Values estimated by a neural network for possibly hypothetical materials (not first-principles results).

compound  functional  remark  unrelaxed work of adhesion [J/m^2]
crystalline AgHf/ZrO<sub>2</sub> gate stack, with 4.5 interfacial O atoms per nm²  ML-r²SCAN  a learned potential made the glass  4.08